Values estimated by a neural network for known or invented materials (not calculations):

We ran ML-r2SCAN on TiK2O2Se [C2/c, monoclinic] and found that its effective mass of holes is 1.67 m0.
When the zinc mercury chloride ZnHg2Cl6 [Pnnm, orthorhombic] is calculated with ML-r2SCAN+rVV10, the effective mass of holes is 2.52 m0.
When Lu2Sn2O7 [Fd-3m] is calculated with ML-r2SCAN+rVV10, the effective mass of holes is 1.76 m0.
We ran ML-r2SCAN+rVV10 on LaMg3P3 [R-3] and found that its effective mass of holes is 0.75 m0.
We ran ML-r2SCAN+U on SnCr2La2BaO9 [Cmmm, orthorhombic] and found that its effective mass of holes is 5.0 m0.
When the barium strontium calcium telluride Ba3SrCa2Te6 [C2/m, monoclinic] is calculated with ML-r2SCAN+rVV10, the effective mass of holes is 0.64 m0.
We ran ML-r2SCAN on CaCu3Sn4O12 [Im-3] and found that its effective mass of holes is 6.5 m0.
We ran ML-r2SCAN on Dy3O4At [P4/mmm, tetragonal] and found that its effective mass of holes is 0.73 m0.